Rough figures, taken from calculations and perturbed at random

Calculations on Zr on the Al site beside a Ti atom occupying an Al site in α-Al2O3 with approximate HSE06 yield a neutral complex dissociation energy of 1.52 eV.

With approximate HSE06, we obtain for a nearest-neighbor pair of a Sr_Hf substitution and aluminum in place of one hafnium atom in HfO2 [Pca21] (remark: the host may rearrange around Al_Hf–Sr_Hf(-1)) an energy gain upon Al_Hf(-1) + Sr_Hf(0) → Al_Hf–Sr_Hf(-1) of 1.3 eV.